Surrogate-model predictions

the Cu3Au-type VIr3(110)/tetragonal Pd4S(110) interface was studied in ML-predicted r2SCAN+rVV10, where its work of separation W_sep equals 5.16 J/m².

Within ML-predicted r2SCAN+rVV10, the tetragonal BaHI(001)/orthorhombic SrH2(011) interface is found to have a work of separation W_sep of 0.21 J/m².

Within ML-predicted r2SCAN+rVV10, the rhombohedral Pt3Te4(0001)/cubic ThO2(111) interface (remark: this method failed a lab check: work of separation) is found to have a work of separation W_sep of 0.69 J/m².

Within ML-predicted r2SCAN+rVV10, La(111) on anatase-structured TiO2(101) (remark: this method failed a lab check: a work of adhesion's change between two substrates) is found to have a work of separation W_sep of 2 J/m².

Fm-3m SrS(100) on Cmcm SnSe(111) was studied in ML-predicted r2SCAN+rVV10, where its work of separation W_sep equals 0.46 J/m².

Within ML-predicted r2SCAN+rVV10, the cubic CoGa(110)/tetragonal Ni3P(110) interface is found to have a work of separation W_sep of 2.94 J/m².

Within ML-predicted r2SCAN+rVV10, the tetragonal TiSb2(110)/Cu3Au-type HfIr3(100) interface is found to have a work of separation W_sep of 3.65 J/m².

Within ML-predicted r2SCAN+rVV10, the tetragonal Hf5Te4(110)/full-Heusler Co2FeSi(100) interface is found to have a work of separation W_sep of 2.22 J/m².